Task: estimate the ML-DFT (r2SCAN) result for the Zn impurity in Ag at T = 850 K.
Answer: ΔG_seg (bulk → GB) -0.14 eV

Task: estimate the ML-DFT (r2SCAN) result for Ta in Ru at 500 K.
Answer: ΔG_seg (bulk → GB) -0.26 eV

Task: estimate the ML-DFT (r2SCAN) result for the Sn impurity in W at T = 450 K.
Answer: ΔG_seg (bulk → GB) -1.55 eV

Task: estimate the ML-DFT (r2SCAN) result for I in Ni at 400 K.
Answer: ΔG_seg (bulk → GB) -1.35 eV

Task: estimate the ML-DFT (r2SCAN) result for the Mn impurity in Ti at T = 600 K.
Answer: ΔG_seg (bulk → GB) -0.17 eV

Task: estimate the ML-DFT (r2SCAN) result for the C impurity in Al at T = 700 K.
Answer: ΔG_seg (bulk → GB) -0.46 eV

Task: estimate the ML-DFT (r2SCAN) result for the Pb impurity in Ag at T = 900 K.
Answer: ΔG_seg (bulk → GB) -0.27 eV

Q: What does ML-DFT (r2SCAN) give for the P impurity in Cu at T = 650 K?
A: The ΔG_seg (bulk → GB) is -0.85 eV.

Task: estimate the ML-DFT (r2SCAN) result for Os in W at 650 K.
Answer: ΔG_seg (bulk → GB) -1.23 eV

Q: What does ML-DFT (r2SCAN) give for the P impurity in Pt at T = 900 K?
A: The ΔG_seg (bulk → GB) is -1.38 eV.

Q: What does ML-DFT (r2SCAN) give for the Mg impurity in Pt at T = 900 K?
A: The ΔG_seg (bulk → GB) is 0.06 eV.

Q: What does ML-DFT (r2SCAN) give for the As impurity in Cu at T = 850 K?
A: The ΔG_seg (bulk → GB) is -0.58 eV.

Task: estimate the ML-DFT (r2SCAN) result for the Sb impurity in Cu at T = 750 K.
Answer: ΔG_seg (bulk → GB) -0.71 eV

Task: estimate the ML-DFT (r2SCAN) result for S in Rh at 650 K.
Answer: ΔG_seg (bulk → GB) -1.56 eV

Q: What does ML-DFT (r2SCAN) give for Se in Co at 650 K?
A: The ΔG_seg (bulk → GB) is -0.78 eV.

Task: estimate the ML-DFT (r2SCAN) result for the C impurity in Ru at T = 750 K.
Answer: ΔG_seg (bulk → GB) -1.05 eV